In<sub>2</sub>CrBr<sub>8</sub> (C2/m) | ML-r2SCAN+U | conduction-band effective mass 0.62 m_e
Sr<sub>3</sub>Si<sub>3</sub>GeAs<sub>5</sub> (P1) | ML-r2SCAN | conduction-band effective mass 0.58 m_e
PbGa<sub>2</sub>LaCl<sub>8</sub> (P2/m) | ML-r2SCAN+rVV10 | conduction-band effective mass 7.6 m_e
Na<sub>3</sub>CaZn<sub>2</sub>F<sub>9</sub> (P-3m1) | ML-r2SCAN | conduction-band effective mass 0.54 m_e
SrUMnO<sub>6</sub> (P-31c) | ML-r2SCAN+U | conduction-band effective mass 23.0 m_e
K<sub>8</sub>I<sub>4</sub>Br<sub>3</sub>Cl (R-3m) | ML-r2SCAN+rVV10 | conduction-band effective mass 0.38 m_e
Sb(OH)Se (P-1) | ML-r2SCAN | conduction-band effective mass 0.46 m_e
Lu<sub>17</sub>Al<sub>6</sub>TcO<sub>36</sub> (P1) | ML-HSE06 with spin-orbit coupling where it matters, over all directions | conduction-band effective mass 15.1 m_e
CaCdBe<sub>2</sub>F<sub>8</sub> (I-4m2) | ML-r2SCAN | conduction-band effective mass 0.66 m_e
C<sub>22</sub>H<sub>34</sub>Cu<sub>2</sub>I<sub>2</sub>O<sub>4</sub>S<sub>4</sub> (C2/m) | ML-r2SCAN+rVV10 | conduction-band effective mass 8.7 m_e
CuScSnTe3 (P21/m) | ML-HSE06 with spin-orbit coupling where it matters, over all directions | conduction-band effective mass 0.43 m_e
Sc<sub>3</sub>SeBr<sub>7</sub> (P3m1) | ML-r2SCAN+rVV10 | conduction-band effective mass 2.13 m_e
SrAuScSe<sub>3</sub> (Cmcm) | ML-r2SCAN+rVV10 | conduction-band effective mass 1.00 m_e
Cs<sub>6</sub>PbBr<sub>8</sub> (R-3) | ML-r2SCAN+rVV10 | conduction-band effective mass 2.70 m_e
CsAcVCl<sub>6</sub> (P312) | ML-r2SCAN+U+rVV10 | conduction-band effective mass 4.6 m_e
LaScRhO<sub>6</sub> (P-31c) | ML-r2SCAN | conduction-band effective mass 4.7 m_e
CdIn<sub>10</sub>As<sub>2</sub>H<sub>8</sub>Br<sub>2</sub> (Fdd2) | ML-r2SCAN+rVV10 | conduction-band effective mass 0.242 m_e
Sr6In7Ga14AsP24 (P3m1) | ML-r2SCAN+rVV10 | conduction-band effective mass 0.240 m_e
C<sub>15</sub>H<sub>10</sub>BrNO<sub>2</sub> (Cc) | ML-r2SCAN+rVV10 | conduction-band effective mass 6.7 m_e
Cs<sub>4</sub>FeCo<sub>3</sub>F<sub>12</sub> (P2<sub>1</sub>/m) | ML-r2SCAN+U | conduction-band effective mass 39 m_e
ordered Rb<sub>0.5</sub>Li<sub>1.5</sub>S (C2/m, no. 12) | ML-r2SCAN | conduction-band effective mass 0.43 m_e
K<sub>4</sub>YNp<sub>3</sub>S<sub>8</sub> (R-3m) | ML-r2SCAN+rVV10 | conduction-band effective mass 0.48 m_e
C<sub>6</sub>H<sub>4</sub>FrN<sub>3</sub>O<sub>3</sub>S (P2<sub>1</sub>2<sub>1</sub>2<sub>1</sub>) | ML-r2SCAN+rVV10 | conduction-band effective mass 9.1 m_e
CoMn2(PO4)3 (R3c) | ML-r2SCAN+U | conduction-band effective mass 1.85 m_e
InGaS<sub>2</sub> (C2/c) | ML-r2SCAN+rVV10 | conduction-band effective mass 0.37 m_e
RbCdAuS<sub>2</sub> (Pcca) | ML-r2SCAN+rVV10 | conduction-band effective mass 0.44 m_e
C6H4O2N2 (P-1) | ML-r2SCAN+rVV10 | conduction-band effective mass 3.7 m_e
Rb<sub>4</sub>SrCl<sub>6</sub> (R-3c) | ML-r2SCAN+rVV10 | conduction-band effective mass 0.44 m_e
NaCe<sub>5</sub>S<sub>8</sub> (I-4) | ML-r2SCAN | conduction-band effective mass 12.5 m_e
C<sub>7</sub>H<sub>7</sub>Br<sub>2</sub>N (P-31m) | ML-r2SCAN+rVV10 | conduction-band effective mass 3.6 m_e
Fr<sub>2</sub>MnBr<sub>2</sub>Cl<sub>4</sub> (I4/mmm) | ML-r2SCAN+U+rVV10 | conduction-band effective mass 1.85 m_e
GaIn<sub>2</sub>Sb<sub>3</sub> (Pm) | ML-r2SCAN+rVV10 | conduction-band effective mass 0.050 m_e